Estimated by a model fitted to DFT

zircon-type HfSiO4, V_O-mediated Se_O diffusion, q = 0 / surrogate HSE / migration barrier: 4.41 eV
m-HfO2, nitrogen-tin pair (N_O–Sn_Hf) / ML-HSE / binding energy (positive if they attract) (N_O(+3) + Sn_Hf(0) → N_O–Sn_Hf(+3)): 0.59 eV
zinc-blende BN, chlorine-chromium pair (Cl_i–Cr_i) / ML-predicted HSE / binding energy (positive if they attract) (Cl_i(-1) + Cr_i(0) → Cl_i–Cr_i(-1)): 1.52 eV
diamond cubic Si in Fd-3m, chromium-copper pair (Cr_i–Cu_i) / ML-predicted HSE / binding energy (positive if they attract) (Cr_i(0) + Cu_i(0) → Cr_i–Cu_i(0)): 0.66 eV
wurtzite GaN, manganese-sulfur pair (Mn_Ga–S_N) / surrogate HSE (remark: shallow levels aren't counted) / transition level above valence band (+1/0): 1.22 eV
zinc-blende Si0.5Ge0.5, carbon-chromium pair (C_Si–Cr_i), an ordered alloy / ML-predicted HSE (remark: shallow levels aren't counted) / transition level above valence band (+2/+1): 0.03 eV
zinc-blende InP, diffusion of interstitial germanium, q = 0 / surrogate r²SCAN / migration barrier: 0.85 eV
rutile SnO2 in P4_2/mnm, calcium-phosphorus pair (Ca_Sn–P_O) / surrogate HSE (remark: shallow levels aren't counted) / transition level above valence band (+1/-1): 2.6 eV
zinc-blende GaAs in F-43m, Be on Ga's site next to P on Ga's site / surrogate HSE (remark: shallow levels aren't counted) / transition level above valence band (+1/0): 1.07 eV
corundum (Al2O3), beryllium-beryllium pair (Be_Al–Be_Al) / ML-estimated HSE / binding energy (positive if they attract) (Be_Al(-1) + Be_Al(-1) → Be_Al–Be_Al(-2)): -0.5 eV
4H-SiC in P6_3mc, platinum-nitrogen pair (Pt_C–N_i) / estimated HSE / binding energy (positive if they attract) (between neutral defects): 1.7 eV
diamond-cubic Ge in Fd-3m, Pt on Ge's site next to interstitial O / ML-estimated HSE / binding energy (positive if they attract) (between neutral defects): 0.54 eV
zinc-blende ZnS, V_Zn-mediated As_Zn diffusion, q = -2 / ML-r²SCAN / migration barrier: 1.71 eV
monoclinic ZrO2 in P2_1/c, oxygen–zirconium divacancy (V_O–V_Zr) / ML-HSE / binding energy (positive if they attract) (Fermi level at mid-gap): 3.08 eV
InGaZnO4 in P2/m, Ca on Ga's site next to interstitial H, an ordered alloy / ML-HSE (remark: shallow levels aren't counted) / transition level above valence band (+1/0): 0.22 eV
MoS2 in P63/mmc, P migration by the interstitial mechanism, bulk 2H, charge 0 / ML-HSE / migration barrier: 0.88 eV
zinc-blende ZnSe in F-43m, magnesium-chromium pair (Mg_Zn–Cr_i) / ML-HSE / binding energy (positive if they attract) (Fermi level at the valence band's top): 0.15 eV
cubic Sc2O3 in Ia-3, silver-yttrium pair (Ag_Sc–Y_Sc) / surrogate HSE (remark: shallow levels aren't counted) / transition level above valence band (+2/+1): 0.16 eV
bromellite (BeO), chlorine-oxygen pair (Cl_O–O_i) / estimated HSE (remark: shallow levels aren't counted) / transition level above valence band (+1/-1): 4.42 eV
ordered Hf0.5Zr0.5O2 in Pc, strontium-tantalum pair (Sr_Zr–Ta_Hf), an ordered alloy / estimated HSE / binding energy (positive if they attract) (Sr_Zr(-2) + Ta_Hf(+1) → Sr_Zr–Ta_Hf(-1)): 0.5 eV
cubic BAs, carbon-iodine pair (C_As–I_As) / ML-HSE / binding energy (positive if they attract) (Fermi level at the conduction band's bottom): 0.5 eV
wurtzite AlN in P6_3mc, iron-yttrium pair (Fe_Al–Y_Al) / surrogate HSE / binding energy (positive if they attract) (Fe_Al(+1) + Y_Al(0) → Fe_Al–Y_Al(+1)): 0.23 eV
alpha-quartz SiO2, gallium-hydrogen pair (Ga_Si–H_i) / ML-HSE / binding energy (positive if they attract) (Ga_Si(-1) + H_i(-1) → Ga_Si–H_i(-2)): -0.81 eV
zircon-type ZrSiO4, cobalt-lithium pair (Co_i–Li_i) / ML-predicted HSE / binding energy (positive if they attract) (Co_i(-1) + Li_i(+1) → Co_i–Li_i(0)): 0.95 eV